Machine-learning estimates for known or invented materials

Task: estimate the ML-HSE06+SOC result for the interface of In0.4375Al0.5625As0.5625P0.4375 with In0.125Ga0.875As0.625Sb0.375, strained to InP (001) (remark: this method failed a lab check).
Answer: valence band step from In0.125Ga0.875As0.625Sb0.375 to In0.4375Al0.5625As0.5625P0.4375 -0.7 eV

Q: What does ML-HSE06+SOC give for the interface of In0.1875Al0.8125As0.6875P0.3125 with Zn0.5Mg0.5S0.875Se0.125, strained to In0.125Ga0.875As (001) (remark: this method failed a lab check)?
A: The valence band step from Zn0.5Mg0.5S0.875Se0.125 to In0.1875Al0.8125As0.6875P0.3125 is 1.3 eV.